Estimated by a model fitted to DFT

When AuZn(100)/Ga3PO7(11-20) is calculated with ML-r²SCAN+rVV10 (remark: this method failed a lab check: work of separation), the W_sep is 2.4 J m-2.
We ran ML-r²SCAN+rVV10 on Im-3m K(110) on P63/mmc Os(0001) and found that its W_sep is 1.3 J m-2.
When ErMg(100)/Nb5Si3(110) is calculated with ML-r²SCAN+rVV10, the W_sep is 3.1 J m-2.
When Immm Ti3B4(001) on P63/mmc SrAgP(10-12) is calculated with ML-r²SCAN+rVV10 (remark: this method failed a lab check: work of separation), the W_sep is 1.9 J m-2.
When Ba3MgNb2O9(01-11)/PtP2(100) is calculated with ML-r²SCAN+rVV10, the W_sep is 1.2 J m-2.
When Pnnm CuSe2(010) on Immm V3B4(001) is calculated with ML-r²SCAN+rVV10, the W_sep is 3.2 J m-2.
We ran ML-r²SCAN+rVV10 on Mo2GaC(0001)/hexagonal CdSe(10-10) (remark: this method failed a lab check: work of separation) and found that its W_sep is 2.2 J m-2.
We ran ML-r²SCAN+rVV10 on V3Ge(110)/MnPt(101) and found that its W_sep is 4.3 J m-2.
We ran ML-r²SCAN+rVV10 on ScNi2(111)/Pt(110) and found that its W_sep is 5.6 J m-2.
When Pnma NiSi(111) on Pm-3m VTc(110) is calculated with ML-r²SCAN+rVV10, the W_sep is 4.9 J m-2.
We ran ML-r²SCAN+rVV10 on HoTl(111)/CoSi2(110) and found that its W_sep is 2.7 J m-2.
When HfIr3(111)/In(110) is calculated with ML-r²SCAN+rVV10, the W_sep is 3 J m-2.
When P6/mmm YCu5(0001) on Fm-3m Mg2Sn(111) is calculated with ML-r²SCAN+rVV10 (remark: this method failed a lab check: work of separation), the W_sep is 2.3 J m-2.
When TaO2(101)/ZnSnF6(01-12) is calculated with ML-r²SCAN+rVV10 (remark: this method failed a lab check: work of separation), the W_sep is 1.4 J m-2.
We ran ML-r²SCAN+rVV10 on Fm-3m Au(100) on Pm-3m Po(100) and found that its W_sep is 1.3 J m-2.
We ran ML-r²SCAN+rVV10 on P63/m Ti3Se4(10-10) on Cmcm CrB(010) and found that its W_sep is 2.4 J m-2.
When RbErO2(10-14)/HgF2(111) is calculated with ML-r²SCAN+rVV10, the W_sep is 1.3 J m-2.
We ran ML-r²SCAN+rVV10 on a Rh(111)/MgB2(10−11) (aluminium diboride structure) stack (remark: this method has passed no lab check, and failed one on pairs that react) and found that its W_sep is 4.2 J m-2.
We ran ML-r²SCAN+rVV10 on P4/mbm Hf3Ge2(110) on Fm-3m CoSi2(111) and found that its W_sep is 3.6 J m-2.
We ran ML-r²SCAN+rVV10 on Nb4N5(001)/BaHBr(001) (remark: this method failed a lab check: work of separation) and found that its W_sep is 0.5 J m-2.
We ran ML-r²SCAN+rVV10 on SnO2(110)/BaZnF4(010) and found that its W_sep is 1 J m-2.
We ran ML-r²SCAN+rVV10 on Ce(001) on NbN(110) (rock salt structure) (remark: this method has passed no lab check, and failed one on pairs that react) and found that its W_sep is 3.5 J m-2.
We ran ML-r²SCAN+rVV10 on an Ag(001)/WO3(010) (monoclinic tungsten trioxide structure) stack (remark: this method failed a lab check: a work of adhesion's change between two substrates) and found that its W_sep is 0.7 J m-2.
We ran ML-r²SCAN+rVV10 on ZrTe2(0001)/YPO4(100) (remark: this method failed a lab check: work of separation) and found that its W_sep is 0.3 J m-2.